Estimates, from a fitted model

ML-estimated volume per atom [Å³]
Br₆Se₄Ti: 31.2
Na₂Ni₃O₁₂S₄: 12.34
TbMg₀.₁Mn₀.₉SbO: 19.58
Mg₄S₉V₂: 20.2
Ag₃AsFe₂O₆: 13.06
NaPO2: 13.83
Immm BaY2NiS5: 22.1
Ba(OH)I: 24.8
Hg3Te3IrO12: 14.86
AsEuFNi: 16.99
F₆FeNbO₃: 14.46
Ca2AsBrO4: 16.13
B₄Fe₃HoO₁₂: 9.83
Cl₄GdScSe: 25.9
Os₀.₃₅Ru₀.₆₅AsS: 16.11
ClGaSiSr: 24.4
GaMnTb: 20.5
Ba₆Fe₇S₂₆Zr₃: 23.1
Mg₀.₉₈Pd₀.₀₂: 23.0
Pnma O₃Sb₄: 20.0
F6H5I: 12.35
Mn₂N₃Nb: 10.76
Ag₄Br₆Hg: 27.2
CoMgNd₂Se₆: 22.9